# Approximate values from a learned model for real and hypothetical materials (not simulated directly)

Within ML-DFT-r2SCAN, a (011)-oriented CaLaMg2Ni20 surface (Pmmm, #47) is found to have a work function of 3.86 eV.

Within ML-DFT-r2SCAN, Sb2Pd3Pt4 (C2/m, #12) is found to have an estimated band gap of 0.00 eV.

Within ML-r2SCAN+rVV10 with HSE06 band edges, antisite phosphorus on the hafnium sublattice (PHf) in HfP2S6 (P42/m, #84) (in the growth that favours it most) (remark: further charges may be stable) is found to have a formation energy with Fermi level in mid gap of 1.22 eV.

P0.7Sr0.3O2.05/Ge was studied in ML-r2SCAN with hybrid band edges (remark: a learned potential made the glass; this method failed a lab check), where its electron barrier equals 4.28 eV.

Within ML-DFT-r2SCAN, CsYb(BH4)4 (C2/c) is found to have a hole mass of 13.9 m_e.

Within ML-r2SCAN+U, Sr2AlRhS5 (P1, #1) is found to have a mean electron mass of 1.07 electron masses.

Hf8Cu2As (I41/a, #88) was studied in ML-DFT-r2SCAN, where its plasma frequency equals 2.07 eV.

Within ML-DFT-r2SCAN, Th5Au2 (C2/c, #15) is found to have a resistivity at 300 K of 142 μΩ cm.

Within ML-DFT-r2SCAN, a film of crystalline TiC on HfSiO4 (remark: a learned potential made the glass; this method failed a lab check) is found to have an effective work function of 5.04 eV.

In0.1875Ga0.8125As0.6875Sb0.3125/Hg0.125Zn0.375Cd0.5Se0.5625Te0.4375 on InP(001) was studied in ML-HSE06+SOC (remark: this method failed a lab check), where its electron barrier from the first layer into the second equals 0.04 eV.

cubic LiRhO2 was studied in ML-DFT-r2SCAN (remark: without LO-TO splitting), where its top optical phonon equals 569 cm⁻¹.

Within ML-r2SCAN+rVV10, monolayer WSi2N4 supported on Co(10-10) is found to have a unrelaxed work of separation of 0.54 J/m².

Within ML-r2SCAN+rVV10, Pmmn Cu3Ge(001) on Ia-3 La2O3(110) (remark: this method failed a lab check) is found to have a work of separation of 1.08 J/m².

K2MnF8 (Pca21, #29) was studied in ML-r2SCAN+rVV10, where its hole mass equals 17.7 m_e.

Within ML-r2SCAN, quasi-harmonic to first order, LaBiSe3 (Pnma) is found to have a mean linear thermal expansion at 300 K by r2SCAN of 13.7 10⁻⁶/K.

melt-quenched amorphous In32Ge22Te46 was studied in ML-DFT-r2SCAN (remark: a learned potential made the glass), where its static dielectric constant equals 27.9.

Within ML-DFT-r2SCAN, the MnAs/InAlP2(001) contact is found to have an interface energy of 1.64 J/m².

LaCeZn7Mo7F48 (P1) was studied in ML-r2SCAN+U, where its mean electron mass equals 27.4 electron masses.

Mo2Se5 (P1, #1) was studied in ML-r2SCAN+rVV10, where its shear modulus equals 23.5 GPa.

Rb2Cd3Ga4O6 (P21) was studied in ML-r2SCAN+U, where its mean electron mass equals 0.43 electron masses.

Ta6Mn9SnGe5 (P-6m2, #187) was studied in ML-DFT-r2SCAN, where its estimated band gap equals 0.00 eV.

S2Pt11 (P21/m, #11) was studied in ML-DFT-r2SCAN, where its plasma frequency equals 3.39 eV.

Within ML-DFT-r2SCAN, Zn3MoO4 (C2/c, #15) is found to have an energy of formation of -1.54 eV per atom.

Zn2In2SbPt4 (I4/mmm, #139) was studied in ML-r2SCAN+rVV10, where its shear modulus equals 33.4 GPa.